ML estimates for materials that may not exist.

Compound	Functional	Remark	Result
melt-quenched amorphous GeSiTe (atomic ratio Ge:Si:Te = 4:4:92)	ML-r²SCAN+D3	a learned potential made the glass	predicted band gap excluding tail states 0.9 eV
melt-quenched amorphous Ca–Si–O (26.1 at.% Ca, 16 at.% Si and 58 at.% O)	ML-HSE06	a learned potential made the glass	predicted bandgap with tail states 5.2 eV
melt-quenched amorphous SiSbTeSe (atomic ratio Si:Sb:Te:Se = 12:6:55:27)	ML-HSE06	a learned potential made the glass	predicted band gap excluding tail states 1.5 eV
amorphous Si42S58	ML-HSE06	a learned potential made the glass	predicted band gap excluding tail states 3.3 eV
melt-quenched amorphous SiSbTeSeS (atomic ratio Si:Sb:Te:Se:S = 6:11:32:21:30)	ML-r²SCAN+D3	a learned potential made the glass	predicted band gap excluding tail states 1.2 eV
amorphous Y42O30Sb28 oxide	ML-HSE06	a learned potential made the glass	predicted bandgap with tail states 4.4 eV
amorphous Si63Y37 oxynitride with 27% N	ML-HSE06	a learned potential made the glass	predicted bandgap with tail states 4.6 eV
melt-quenched amorphous GeSiSe (atomic ratio Ge:Si:Se = 25:14:61)	ML-HSE06	a learned potential made the glass	predicted band gap excluding tail states 2.4 eV
melt-quenched amorphous Si–Al–Sr–O (29.2 at.% Si, 2.8 at.% Al, 2.8 at.% Sr and 65.3 at.% O)	ML-HSE06	a learned potential made the glass	predicted bandgap with tail states 5.7 eV
melt-quenched amorphous Mg–Si–Sr–O–N (28.1 at.% Mg, 13.3 at.% Si, 4.6 at.% Sr, 43.2 at.% O and 10.8 at.% N)	ML-r2SCAN	a learned potential made the glass	predicted bandgap with tail states 3.0 eV
amorphous La60Si22Al18 oxynitride with 31% N	ML-r2SCAN	a learned potential made the glass	predicted bandgap with tail states 2.9 eV
melt-quenched amorphous La–Si–Ti–O–N (20.6 at.% La, 14.7 at.% Si, 3.5 at.% Ti, 49 at.% O and 12.2 at.% N)	ML-r2SCAN	a learned potential made the glass	predicted bandgap with tail states 3.0 eV
melt-quenched amorphous Sr–Si–Ti–O (20.5 at.% Sr, 10.4 at.% Si, 9.2 at.% Ti and 59.8 at.% O)	ML-HSE06	a learned potential made the glass	predicted bandgap with tail states 4.8 eV
melt-quenched amorphous GaGeTeS (atomic ratio Ga:Ge:Te:S = 22:19:11:48)	ML-r²SCAN+D3	a learned potential made the glass	predicted band gap excluding tail states 1.8 eV
melt-quenched amorphous Al–Ti–La–O–N (17.3 at.% Al, 17.3 at.% Ti, 4.7 at.% La, 46.7 at.% O and 14 at.% N)	ML-r2SCAN	a learned potential made the glass	predicted bandgap with tail states 2.4 eV
amorphous Ge31Ga11Te47Se11	ML-HSE06	a learned potential made the glass	predicted band gap excluding tail states 1.4 eV
melt-quenched amorphous SiAsSbSe (atomic ratio Si:As:Sb:Se = 29:8:19:44)	ML-HSE06	a learned potential made the glass	predicted band gap excluding tail states 2.0 eV
amorphous Sb96Al4 oxide	ML-HSE06	a learned potential made the glass	predicted bandgap with tail states 3.4 eV
amorphous Al14As5Se57S24	ML-r²SCAN+D3	a learned potential made the glass	predicted band gap excluding tail states 1.5 eV
melt-quenched amorphous Al–Si–Sc–O–N (20.7 at.% Al, 17.9 at.% Si, 1.2 at.% Sc, 43.4 at.% O and 16.9 at.% N)	ML-HSE06	a learned potential made the glass	predicted bandgap with tail states 4.4 eV
melt-quenched amorphous Si–Y–Al–O (16.5 at.% Si, 11.7 at.% Y, 8.4 at.% Al and 63.3 at.% O)	ML-HSE06	a learned potential made the glass	predicted bandgap with tail states 5.7 eV
melt-quenched amorphous GeSbSeS (atomic ratio Ge:Sb:Se:S = 13:13:61:13)	ML-HSE06	a learned potential made the glass	predicted band gap excluding tail states 2.1 eV
melt-quenched amorphous GaSbS (atomic ratio Ga:Sb:S = 15:25:60)	ML-HSE06	a learned potential made the glass	predicted band gap excluding tail states 2.3 eV
melt-quenched amorphous Si–La–Al–O (23.6 at.% Si, 8.1 at.% La, 3.5 at.% Al and 64.7 at.% O)	ML-r2SCAN	a learned potential made the glass	predicted bandgap with tail states 4.5 eV